# ML estimates for real and hypothetical materials

[ML-r2SCAN+rVV10 with HSE06 band edges] Fm-3m MgO(100) on P4mm PbTiO3(100): valence-band offset (MgO minus PbTiO3) = -0.9 eV
[ML-r2SCAN+rVV10 with HSE06 band edges] I4mm Pb2ZrTiO6(100) [perovskite (110)] on P-4m2 AlInP2(112) [zincblende (110)]: valence-band offset (Pb2ZrTiO6 minus AlInP2) = -1.9 eV
[ML-r2SCAN+rVV10 with HSE06 band edges] InGa3N4(010) [wurtzite (11-20)]/hexagonal BN(0001): valence-band offset (InGa3N4 minus BN) = 0.7 eV
[ML-r2SCAN+rVV10 with HSE06 band edges] Ba3SiO5(110)/Al4C3(0001): valence-band offset (Ba3SiO5 minus Al4C3) = -1.8 eV
[ML-r2SCAN+rVV10 with HSE06 band edges] cubic BN(110)/Si(100), coincidence cell 4: valence-band offset (BN minus Si) = -2.8 eV
[ML-r2SCAN+rVV10 with HSE06 band edges] BP(111)A/cubic C(100), coincidence cell 2: valence-band offset (BP minus C) = 0.4 eV
[ML-r2SCAN+rVV10 with HSE06 band edges] YAlO3(100)/SrTiO3(110): valence-band offset (YAlO3 minus SrTiO3) = -0.5 eV
[ML-r2SCAN+rVV10 with HSE06 band edges] LuNiSb(110)/V2O5(001): valence-band offset (LuNiSb minus V2O5) = 2.5 eV